# Surrogate-model predictions

interface between titanium aluminide (101) and strontium molybdate(IV) (110) by ML-r2SCAN+rVV10 (remark: this method failed a lab check) => contact angle 76 degrees
W(110) on KMgF3(110) (cubic perovskite structure) by ML-r2SCAN+rVV10 (remark: this method failed a lab check) => contact angle 143 degrees
interface between iridium(001) and barium oxide (001) by ML-r2SCAN+rVV10 (remark: this method failed a lab check) => contact angle 127 degrees
Os(0001) on TaN(110) (rock salt structure) by ML-r2SCAN+rVV10 (remark: this method failed a lab check) => contact angle 71 degrees
interface between aluminum(111) and La-ended lanthanum oxyorthosilicate (010) by ML-r2SCAN+rVV10 (remark: this method failed a lab check) => contact angle 94 degrees
interface between palladium(001) and potassium chloride (110) by ML-r2SCAN+rVV10 (remark: this method failed a lab check) => contact angle 133 degrees
interface between Pt$_3$Sn(111) and magnesium carbonate (10$\bar{1}$4) by ML-r2SCAN+rVV10 (remark: this method failed a lab check) => contact angle 136 degrees
interface between tungsten(110) and Pb-ended lead titanate (100) by ML-r2SCAN+rVV10 (remark: this method failed a lab check) => contact angle 132 degrees
interface between ruthenium(0001) and gallium nitride (11$\bar{2}$0) by ML-r2SCAN+rVV10 (remark: this method failed a lab check) => contact angle 104 degrees
interface between tungsten(110) and gallium nitride (11$\bar{2}$0) by ML-r2SCAN+rVV10 (remark: this method failed a lab check) => contact angle 105 degrees
interface between calcium(111) and calcium stannate (001) by ML-r2SCAN+rVV10 (remark: this method failed a lab check) => contact angle 0 degrees
interface between iridium(001) and niobium nitride (001) by ML-r2SCAN+rVV10 (remark: this method failed a lab check) => contact angle 82 degrees
interface between nickel(111) and molybdenum diboride (01$\bar{1}$2) by ML-r2SCAN+rVV10 (remark: this method failed a lab check) => contact angle 51 degrees
interface between lead(001) and Sr-ended strontium hafnate (101) by ML-r2SCAN+rVV10 (remark: this method failed a lab check) => contact angle 80 degrees
interface between rhenium(0001) and tellurium dioxide (101) by ML-r2SCAN+rVV10 (remark: this method failed a lab check) => contact angle 122 degrees
interface between AgMg(110) and zirconium monosilicide (210) by ML-r2SCAN+rVV10 (remark: this method failed a lab check) => contact angle 29 degrees
K(110) on Al2O3(11−20) (corundum structure) by ML-r2SCAN+rVV10 (remark: this method failed a lab check) => contact angle 2 degrees
interface between Cu$_3$Au(111) and rutile-type titanium dioxide (110) by ML-r2SCAN+rVV10 (remark: this method failed a lab check) => contact angle 112 degrees
interface between iron(110) and osmium dioxide (101) by ML-r2SCAN+rVV10 (remark: this method failed a lab check) => contact angle 77 degrees
interface between silver(001) and niobium carbide (001) by ML-r2SCAN+rVV10 (remark: this method failed a lab check) => contact angle 75 degrees
interface between palladium(001) and TaN-ended ditantalum nitride (11$\bar{2}$1) by ML-r2SCAN+rVV10 (remark: this method failed a lab check) => contact angle 2 degrees
interface between barium(110) and Ti-ended calcium titanate (010) by ML-r2SCAN+rVV10 (remark: this method failed a lab check) => contact angle 0 degrees
CuPd(110) on Ti-ended Ti2SnC(0001) (211 MAX structure) by ML-r2SCAN+rVV10 (remark: this method failed a lab check) => contact angle 0 degrees
interface between platinum(111) and potassium bromide (001) by ML-r2SCAN+rVV10 (remark: this method failed a lab check) => contact angle 136 degrees
interface between scandium trialuminide (111) and TaN-ended ditantalum nitride ($\bar{1}$2$\bar{1}$1) by ML-r2SCAN+rVV10 (remark: this method failed a lab check) => contact angle 5 degrees
interface between platinum(001) and hafnium carbide (001) by ML-r2SCAN+rVV10 (remark: this method failed a lab check) => contact angle 63 degrees
Fe(110) on Ta-ended Ta2N(0001) (ε-Fe2N structure) by ML-r2SCAN+rVV10 (remark: this method failed a lab check) => contact angle 20 degrees
interface between rhodium(001) and Ta-ended tungsten carbide-type tantalum nitride (10$\bar{1}$1) by ML-r2SCAN+rVV10 (remark: this method failed a lab check) => contact angle 35 degrees
interface between AgMg(110) and TaN-ended ε-TaN-type tantalum nitride (11$\bar{2}$1) by ML-r2SCAN+rVV10 (remark: this method failed a lab check) => contact angle 21 degrees
interface between gold(111) and tantalum pentoxide (110) by ML-r2SCAN+rVV10 (remark: this method failed a lab check) => contact angle 114 degrees
interface between rhodium(111) and Sr-ended SrVO$_3$(001) by ML-r2SCAN+rVV10 (remark: this method failed a lab check) => contact angle 119 degrees
Os(0001) on Ta2O5(111) (B-type pentoxide structure) by ML-r2SCAN+rVV10 (remark: this method failed a lab check) => contact angle 128 degrees